Task: estimate the ML-r2SCAN meta-GGA result for the (10-14) surface of Sr2Zr2Zn16Ga2Pd3 [R3m].
Answer: workfunction 3.62 eV

Q: What does ML-r2SCAN meta-GGA give for the (110) facet of Ti-Ru-Ir compound Ti2RuIr [Fm-3m, cubic]?
A: The workfunction is 4.48 eV.

Task: estimate the ML-r2SCAN meta-GGA result for the (0001) surface of Ca8Mg6In4Ir3 [R-3m].
Answer: workfunction 2.93 eV

Q: What does ML-r2SCAN meta-GGA give for the (010) facet of KMn8O7Sc3Te2 [Pm, monoclinic]?
A: The workfunction is 3.28 eV.